ML-r2SCAN+rVV10 predicts that the K₃Rb₃As₂Se₆ (100) surface (space group P2₁2₁2₁) has an IP of 3.92 eV.
ML-r2SCAN+rVV10 gives the (111̄) surface of calcium vanadium oxide Ca₅V₂O₁₀ (space group P2₁/c) an IP of 5.15 eV.
ML-DFT (r2SCAN) gives the (100) surface of calcium beryllium oxide CaBeO₂ (space group I4̄2d) an IP of 4.95 eV.
ML-r2SCAN+rVV10 predicts that the (100) surface of CClF3 (space group Cmce) has an IP of 8.53 eV.
ML-r2SCAN+rVV10 gives the (110) surface of magnesium manganese selenide MgMnSe₂ (space group P4/mmm) an IP of 4.93 eV.
ML-DFT (r2SCAN) gives the (120) surface of LiCa7Ga8O16 (space group C2/m) an IP of 4.02 eV.
ML-DFT (r2SCAN) predicts that the (100) surface of cobalt niobium oxide CoNbO₄ (space group P2/c) has an IP of 6.98 eV.
ML-DFT (r2SCAN) predicts that the LiSbTe₂ (100) surface (space group Fd3̄m) has an IP of 4.78 eV.
ML-r2SCAN+rVV10 gives the (001) surface of NaSr3Ge3As5 (space group P21/m) an IP of 3.59 eV.
ML-DFT (r2SCAN) predicts that the Li₁₅Mg₄Al₇Sn₄O₃₀ (001) surface (space group C2) has an IP of 4.58 eV.
ML-r2SCAN+rVV10 gives the AgAlAs₂S₆ (101) surface (space group C2) an IP of 5.85 eV.
ML-DFT (r2SCAN) gives the (010) surface of actinium aluminum nitride Ac₂AlN₃ (space group Imm2) an IP of 2.39 eV.
ML-DFT (r2SCAN) predicts that the (010) surface of nickel zinc phosphide NiZnP₄ (space group Pna2₁) has an IP of 4.96 eV.
ML-r2SCAN+rVV10 gives the (001) surface of magnesium mercury zinc selenide Mg₂HgZnSe₄ (space group I4̄2m) an IP of 6.23 eV.
ML-DFT (r2SCAN) gives the (0001) surface of lead lanthanum oxide PbLa₂O₄ (space group R3̄m) an IP of 4.65 eV.
ML-r2SCAN+rVV10 predicts that the (010) surface of AgCd2GaTe4 (space group Pmn21) has an IP of 5.33 eV.
ML-r2SCAN+rVV10 gives the (101) surface of Be2Cd2Te3Se (space group C2) an IP of 5.70 eV.
ML-DFT (r2SCAN) gives the KNaCu₂TeSe (001) surface (space group Pmmn) an IP of 3.30 eV.
ML-r2SCAN+U+rVV10 gives the (100) surface of sodium cuprate(III) (space group P2₁/m) an IP of 5.79 eV.
ML-DFT (r2SCAN) predicts that the Ba₃(O₂)₄ (101̄4) surface (space group R3̄m) has an IP of 3.86 eV.
ML-DFT (r2SCAN) gives the HfPbGeO₆ (201) surface (space group P4₂nm) an IP of 7.22 eV.
ML-DFT (r2SCAN) predicts that the CaBiZnVO₆ (010) surface (space group Ama2) has an IP of 6.81 eV.
ML-DFT (r2SCAN) predicts that the (010) surface of Ba2Na3GaSbN13 (space group Pc) has an IP of 4.10 eV.
ML-r2SCAN+rVV10 gives the (011) surface of Na5TaWSe8 (space group C2) an IP of 5.07 eV.